Surrogate-model predictions

Pm-3m HoTl(100) on Pm-3m TiRe(111) by ML-predicted r2SCAN+rVV10 → interfacial work of separation 3.9 J m⁻²
TiAl(101)/zircon-structured ZrSiO4(101) interface by ML-predicted r2SCAN+rVV10 (remark: this method failed a lab check: a work of adhesion's change between two substrates) → interfacial work of separation 1.7 J m⁻²
cubic TiC(100)/cubic RbCaF3(110) interface by ML-predicted r2SCAN+rVV10 (remark: this method failed a lab check: work of separation) → interfacial work of separation 0.7 J m⁻²
P63/mmc NiSb(0001) on Pm-3m NbRh3(110) by ML-predicted r2SCAN+rVV10 → interfacial work of separation 4.2 J m⁻²
tetragonal BaMoO4(001)/orthorhombic InVO4(011) interface by ML-predicted r2SCAN+rVV10 → interfacial work of separation 1 J m⁻²
Ag(001)/SiC(110) (zinc blende type) interface by ML-predicted r2SCAN+rVV10 (remark: this method failed its lab check) → interfacial work of separation 1.9 J m⁻²
Fm-3m ScS(100) on I4/mmm WSi2(001) by ML-predicted r2SCAN+rVV10 → interfacial work of separation 2 J m⁻²
Td-WTe2(001)/monoclinic Y2SiO5(10-1) interface by ML-predicted r2SCAN+rVV10 (remark: this method failed a lab check: work of separation) → interfacial work of separation 0.3 J m⁻²
hexagonal LiPd(10-11)/orthorhombic Ca2Ge(001) interface by ML-predicted r2SCAN+rVV10 (remark: this method failed a lab check: work of separation) → interfacial work of separation 1.6 J m⁻²
perovskite YScO3(001)/cubic NaCl(100) interface by ML-predicted r2SCAN+rVV10 → interfacial work of separation 0.6 J m⁻²
bcc Na(110)/cubic V3Sn(111) interface by ML-predicted r2SCAN+rVV10 → interfacial work of separation 1.2 J m⁻²
tetragonal Rb2CaH4(001)/hexagonal SrCuAs(10-10) interface by ML-predicted r2SCAN+rVV10 → interfacial work of separation 0.8 J m⁻²
spinel Co3O4(100)/tetragonal ZnGeAs2(100) interface by ML-predicted r2SCAN+rVV10 → interfacial work of separation 2.4 J m⁻²
tetragonal WSi2(001)/orthorhombic FeAl6(001) interface by ML-predicted r2SCAN+rVV10 → interfacial work of separation 2.8 J m⁻²
hexagonal MoN(10-10)/cubic CaS(100) interface by ML-predicted r2SCAN+rVV10 (remark: this method failed a lab check: work of separation) → interfacial work of separation 0.9 J m⁻²
hexagonal Zn(0001)/cubic FeSi(110) interface by ML-predicted r2SCAN+rVV10 (remark: this method failed a lab check: work of separation) → interfacial work of separation 2.3 J m⁻²